These notes report only estimates from a machine-learned model of what the named methods would give, not calculations or measurements. Some random noise has been added.

Note on the YRh5/Si(110) interface with a single S interstitial (remark: an idealized interface): minimum segregation energy (interface minus semiconductor interior, at the most favourable site) with ML-DFT (r2SCAN) is -3.0 eV.
ML-DFT (r2SCAN) predicts the solute segregation energy (energy with the dopant at its preferred interface site less that with it in the semiconductor) for NiSi2 (fluorite type) on Ge(111) with the S_Ge substitutional defect at the interface (remark: an idealized interface) to be -2.0 eV.
We report the ML-DFT (r2SCAN) interfacial segregation energy for an extra Mn atom between lattice sites at the junction of a-Al0.6Hf0.4O1.7 and SiGe(001) (remark: an idealized interface; a learned potential made the glass) as -0.3 eV.
The ML-DFT (r2SCAN) number for the interface segregation energy of an interstitial Mn atom sitting between the a-Sn0.6Zn0.4O1.6 film and the Si(001) surface (remark: an idealized interface; a learned potential made the glass) is -0.6 eV.
With ML-DFT (r2SCAN), the interfacial segregation energy (energy at the preferred interface site, taking the semiconductor interior as zero) for an interstitial W atom in the interfacial region of NiAs2/Ge(001) (remark: an idealized interface) is about -2.90 eV.
Going by ML-DFT (r2SCAN), the energy of segregation (dopant at the optimal interface site minus dopant in the semiconductor) for an extra B atom between lattice sites placed at the BeAu-on-Si(111) interface (remark: an idealized interface) should be about -2.5 eV.
